Approximate values: calculated results with some random noise added.

Estimated E<sub>b</sub> (positive means attraction) for Li<sub>Al</sub><sup>0</sup> + S<sub>N</sub><sup>+1</sup> -> (Li<sub>Al</sub>-S<sub>N</sub>)<sup>+1</sup> for Li on Al's site next to S on N's site in wurtzite AlN (P63mc) (approximate DFT-r2SCAN): 1.63 eV.
Result for N on O's site next to a vacancy of O in monoclinic ZrO2 (P21/c), approximate DFT-r2SCAN level, E<sub>b</sub> (positive means attraction) for N<sub>O</sub><sup>-1</sup> + Vac<sub>O</sub><sup>+2</sup> -> (N<sub>O</sub>-Vac<sub>O</sub>)<sup>+1</sup>: 0.68 eV.
The E<sub>b</sub> (positive means attraction) for Zn<sub>Si</sub><sup>-1</sup> + Fe<sub>i</sub><sup>+1</sup> -> (Zn<sub>Si</sub>-Fe<sub>i</sub>)<sup>0</sup> that approximate DFT-r2SCAN assigns to Fe<sub>i</sub>–Zn<sub>Si</sub> in diamond cubic elemental silicon (Fd-3m) is about 1.6 eV.
Entry for S<sub>O</sub>–N<sub>O</sub> in m-hafnium(IV) oxide (remark: a level of N_O–S_O may be missing): approximate DFT-HSE06 E<sub>b</sub> (positive means attraction) for E<sub>F</sub> at midgap = 0.4 eV.
Turning to Vac<sub>Hf</sub>–Ti<sub>Hf</sub> in zircon-type hafnium(IV) silicate (remark: Ti_Hf–v_Hf(-4) may not be converged; v_Hf(-4) may not be converged), the approximate DFT-HSE06 E<sub>b</sub> (positive means attraction) for Ti<sub>Hf</sub><sup>0</sup> + Vac<sub>Hf</sub><sup>-4</sup> -> (Ti<sub>Hf</sub>-Vac<sub>Hf</sub>)<sup>-4</sup> amounts to about 0.4 eV.
Evaluating the E<sub>b</sub> (positive means attraction) for Mg<sub>Ti</sub><sup>0</sup> + Na<sub>Sr</sub><sup>-1</sup> -> (Mg<sub>Ti</sub>-Na<sub>Sr</sub>)<sup>-1</sup> for Mg on Ti's site next to Na on Sr's site in tetragonal SrTiO3 (I4/mcm) (remark: sensitive to the host's soft mode; the perfect host can distort, which the reference lacks; the host may rearrange around Mg_Ti–Na_Sr(-1); the host may rearrange around Mg_Ti(0)) with approximate DFT-r2SCAN gives about 0.01 eV.
We report the approximate DFT-HSE06 E<sub>b</sub> (positive means attraction) for E<sub>F</sub> at midgap for C on Si's site next to Mg on Si's site in α-quartz SiO2 (P3221) (remark: C_Si–Mg_Si can rearrange into a lower defect) as about 0.57 eV.
For reference, the approximate DFT-r2SCAN E<sub>b</sub> (positive means attraction) for C<sub>Si</sub><sup>0</sup> + N<sub>O</sub><sup>0</sup> -> (C<sub>Si</sub>-N<sub>O</sub>)<sup>0</sup> for N<sub>O</sub>–C<sub>Si</sub> in alpha-quartz silicon(IV) oxide is about 0.43 eV.
Next is Vac<sub>O</sub>–Vac<sub>O</sub> in ordered Hf<sub>0.5</sub>Zr<sub>0.5</sub>O<sub>2</sub> (Pc, modeled as an ordered alloy), where approximate DFT-HSE06 puts the E<sub>b</sub> (positive means attraction) for Vac<sub>O</sub><sup>-2</sup> + Vac<sub>O</sub><sup>-2</sup> -> (Vac<sub>O</sub>-Vac<sub>O</sub>)<sup>-4</sup> at 0.33 eV.
System: Ti<sub>Si</sub>–Ge<sub>Si</sub> in 4H-carborundum; functional: approximate DFT-HSE06; E<sub>b</sub> (positive means attraction) for Ge<sub>Si</sub><sup>0</sup> + Ti<sub>Si</sub><sup>-1</sup> -> (Ge<sub>Si</sub>-Ti<sub>Si</sub>)<sup>-1</sup>: about 0.18 eV.
In approximate DFT-HSE06, the E<sub>b</sub> (positive means attraction) for Te<sub>Si</sub><sup>0</sup> + C<sub>i</sub><sup>0</sup> -> (Te<sub>Si</sub>-C<sub>i</sub>)<sup>0</sup> associated with C<sub>i</sub>–Te<sub>Si</sub> in diamond cubic elemental silicon (Fd-3m) (remark: the host may rearrange around Te_Si–C_i(0)) is about 1.80 eV.
